Surrogate-model predictions

1. cubic CoAl(100) deposited on CrB-type NiB(111): estimated r2SCAN+rVV10 work of separation 5.58 J/m2
2. CrB-type TaB(010) deposited on AuCu3-type TmIn₃(110): estimated r2SCAN+rVV10 work of separation 3.49 J/m2
3. Fd-3m LaNi2(111) on Pmmn CuTe(001): estimated r2SCAN+rVV10 work of separation 1.54 J/m2
4. rhombohedral Al₂O₃(011̄2) deposited on monoclinic ZnWO₄(010): estimated r2SCAN+rVV10 work of separation 1.71 J/m2
5. hexagonal AuSn(101̄1) deposited on tetragonal PtS(101): estimated r2SCAN+rVV10 (remark: this method failed a lab check: work of separation) work of separation 1.46 J/m2
6. trigonal SnSe₂(0001) deposited on rhombohedral AgScO₂(0001): estimated r2SCAN+rVV10 work of separation 0.93 J/m2
7. cubic ZrIr₃(100) deposited on γ-Bi₂MoO₆(110): estimated r2SCAN+rVV10 (remark: this method failed a lab check: work of separation) work of separation 2.15 J/m2
8. pyrite-type PdSb₂(110) deposited on antifluorite Na₂O(110): estimated r2SCAN+rVV10 (remark: this method failed a lab check: work of separation) work of separation 0.97 J/m2